# Approximate values from a learned model for known or invented materials (not calculations)

1. trigonal Ca$_{3}$La$_{6}$Hf$_{8}$Ni$_{4}$As$_{9}$ (space group P3): ML-r²SCAN plasma frequency 1.72 eV
2. monoclinic Ba$_{7}$Hf$_{3}$Sc$_{7}$Ge$_{4}$ (space group C2/m): ML-r²SCAN plasma frequency 1.26 eV
3. monoclinic ordered La$_{3}$Sc$_{3}$Sn$_{0.5}$Ge$_{0.5}$Bi$_{2}$Te$_{3}$ (space group C2/m): ML-r2SCAN+rVV10 plasma frequency 2.93 eV
4. Sr5CaMg (space group P4/mmm): ML-r²SCAN plasma frequency 2.43 eV